Estimates, from a fitted model

Columns: ML-estimated melting temperature [kelvin]; ML-estimated bulk modulus K [GPa]
Yb2Si2Se7 = 1300, 42.5
MnGeP2 = 1200, 70
InSeCl (P3m1, trigonal) = 910, 24.9
Si0.01Sn0.99 = 490, 51
AsBr3O = 330, 9.9
Pb5O12 (lead oxide) = 1200, 130
FeSCl = 910, 29.7
SiB2As2O8 = 970, 49.6
Ba0.46Pb0.54S (barium lead sulfide) = 1400, 39.0
CeGa2Pd intermetallic = 1400, 89
MgEuO2 (magnesium europium oxide) = 2200, 122
K3LaF6 = 1200, 33.5
Li3LaCs6Br6Cl6 = 830, 15.4
Rb2CsAlF6 (rubidium cesium aluminum fluoride) = 1100, 32.4
ClO = 160, 6.7
BaZnBiCl7 (barium zinc bismuth chloride) = 760, 24.4
Pd3Ti2S2 (palladium titanium sulfide) = 1500, 133
La3Al2N5 (lanthanum aluminum nitride) = 1900, 130
DyGePb = 1400, 65
Yb2Sb3Ag5O10 = 1400, 75
Rb1.7Cs0.3TeBr6 = 950, 14.4
RbCsSb8Te13 = 820, 26.9
Fe0.3Ga0.7O0.89 (iron gallium oxide) = 1700, 157
SrAg2O2 (strontium silver oxide) = 1400, 77